# Output of a DFT surrogate for known or invented materials

When MgPdNi [P$\bar{6}$2m] is calculated with ML-r²SCAN, the estimated bandgap energy is 0.00 eV.
We ran ML-r²SCAN on AgNi$_{3}$Si [P4/mbm] and found that its formation energy from the elements is -0.20 eV atom⁻¹.
We ran ML-r²SCAN on ZnCaBaO$_{3}$ [C2/m] (at 300 K) and found that its lattice thermal conductivity without isotope scattering is 2.86 W m⁻¹ K⁻¹.
When a Ni$_{3}$Pt$_{3}$O(311) slab [Fd$\bar{3}$m] is calculated with ML-r2SCAN+rVV10, the γ$_{surf}$ is 1.93 J m⁻².